compound & symmetry & functional & shear modulus μ [GPa] \\
\hline
Sc3Zr12C16 & Im-3m & ML-r²SCAN & 146 \\
trigonal Hf$_3$Au$_2$CuInSn$_2$ & P3m1 & ML-r²SCAN & 59 \\
IrGaSn2 & P-3m1 & ML-r2SCAN+rVV10 & 40.1 \\
monoclinic Ba$_3$Si$_4$Te & P2$_1$ & ML-r²SCAN & 16.5 \\